ML estimates for materials that may not exist

ML-r2SCAN run on LaSF (P63/mmc) finished: static permittivity = 18.5
ML-r2SCAN run on amorphous La45Mg43Si12 oxide (remark: a learned potential made the glass) finished: estimated gap with tail states = 3.90 eV
ML-B3LYP run on La2N3H3 (C2) finished: energy of formation = -0.95 eV per atom
ML-r2SCAN+rVV10 run on Tb3P2S (Immm) finished: shear modulus = 67 GPa